Surrogate-model predictions

Q: What does surrogate HSE06 give for F on O's site next to Te on O's site in HfO2 in Pca21?
A: The binding energy (positive if they attract) (F_O(+1) + Te_O(0) → F_O–Te_O(+1)) is 0.37 eV.

Q: What does estimated HSE06 give for an In_Si substitution beside Ag substituting for Si in diamond cubic Si (remark: shallow levels aren't counted)?
A: The (+1/0) level measured from the valence band maximum is 0.17 eV.

Task: estimate the ML-predicted HSE06 result for Br on O's site next to Sc on Sn's site in tetragonal SnO (remark: shallow levels aren't counted).
Answer: transition level above valence band (+1/0) 0.05 eV

Task: estimate the ML-predicted HSE06 result for the O_Si-S_C complex in 4H-SiC (remark: shallow levels aren't counted).
Answer: transition level for +1/0 relative to the VBM 1.77 eV

Task: estimate the surrogate HSE06 result for an O_Ga substitution paired with S in place of one O atom in beta-Ga2O3 in C2/m.
Answer: neutral-state association energy 1.96 eV

Task: estimate the ML-estimated HSE06 result for substitutional tellurium on the oxygen sublattice paired with interstitial nickel in α-BeO (remark: shallow levels aren't counted).
Answer: E(+2/+1) − E_VBM 3.18 eV

Task: estimate the ML-HSE06 result for the C_O-Na_i pair in rutile GeO2 in P42/mnm.
Answer: neutral-state association energy 2.1 eV

Q: What does ML-predicted HSE06 give for Fe at a site normally held by Al directly beside Li substituting for Al in α-Al2O3?
A: The energy released by the reaction Fe_Al(0) + Li_Al(-2) → Fe_Al–Li_Al(-2) is 0.26 eV.

Task: estimate the estimated HSE06 result for the W_Mo-S_i complex in molybdenite (MoS2) in P63/mmc.
Answer: binding energy (positive if they attract) (W_Mo(0) + S_i(0) → W_Mo–S_i(0)) 0.21 eV

Task: estimate the estimated HSE06 result for N on the O site paired with a Ti_In substitution in InGaZnO4 in P2/m (an ordered alloy).
Answer: binding energy associated with N_O(+5) + Ti_In(+1) → N_O–Ti_In(+6) -1.23 eV

Q: What does ML-predicted HSE06 give for the nearest-neighbour pair of a single Br atom replacing Te and the Te vacancy in zinc-blende CdTe (remark: shallow levels aren't counted)?
A: The transition level above valence band (+3/+1) is 0.81 eV.

Task: estimate the surrogate HSE06 result for Ba on Ga's site next to interstitial H in wurtzite GaN (remark: shallow levels aren't counted).
Answer: (+2/+1) level measured from the valence band maximum 0.08 eV

Task: estimate the ML-estimated HSE06 result for the nearest-neighbour configuration of Cr at an interstitial site and a single P atom replacing N in c-BN (remark: shallow levels aren't counted).
Answer: ε(0/-1) referenced to the valence band edge 5.33 eV

Task: estimate the ML-predicted HSE06 result for the V_Sb-F_i pair in zinc-blende GaSb.
Answer: charge-conserving binding energy for v_Sb(-1) + F_i(-1) → v_Sb–F_i(-2) 0.88 eV

Task: estimate the ML-estimated HSE06 result for Ag on In's site next to interstitial O in bixbyite In2O3 (remark: shallow levels aren't counted).
Answer: -1/-2 thermodynamic level (from VBM) 2.11 eV

Task: estimate the ML-predicted r2SCAN result for the 0 state of Cu interstitial in ZrSiO4 (zircon-type).
Answer: diffusion barrier 0.13 eV

Task: estimate the estimated HSE06 result for the Nb_Si-P_Si pair in α-quartz SiO2.
Answer: charge-conserving binding energy for Nb_Si(0) + P_Si(+1) → Nb_Si–P_Si(+1) 0.5 eV

Task: estimate the surrogate HSE06 result for the Ga_Ge substitutional defect and Au occupying one Ge site on neighbouring sites in diamond-cubic Ge in Fd-3m.
Answer: binding energy of the pair in charge state 0 0.51 eV

Q: What does ML-HSE06 give for substitutional Si on the Zn sublattice paired with a Fe_i interstitial in B4 ZnO?
A: The binding energy (attraction positive) for Si_Zn(+2) + Fe_i(+1) → Si_Zn–Fe_i(+3) is -1.07 eV.

Q: What does surrogate HSE06 give for the N_As substitutional defect directly beside one Lu atom in place of a host Ga atom in In0.5Ga0.5As, with In and Ga in alternate (001) planes (the real alloy is mostly random)?
A: The complex binding energy for total charge 0 is 0.59 eV.

Task: estimate the estimated r2SCAN result for Sr hopping via vacancies in Y2O3 in Ia-3 (bixbyite, on Y's site, paired with a vacancy of Y, charge -4).
Answer: migration enthalpy 2.62 eV

Task: estimate the ML-predicted HSE06 result for silicon at a lanthanum site paired with an yttrium atom occupying an aluminum site in rhombohedral LaAlO3.
Answer: defect-pair binding energy for Si_La(+1) + Y_Al(+1) → Si_La–Y_Al(+2) 0.74 eV

Q: What does ML-predicted HSE06 give for the first-neighbour pair formed by the Si monovacancy and the Cl-on-O substitution in sinoite (Si2N2O)?
A: The complex binding energy for total charge 0 is 4.76 eV.

Task: estimate the ML-estimated r2SCAN result for Cl_Si + V_Si complex in TiSi2 (C54).
Answer: kinetic barrier to long-range diffusion 1.12 eV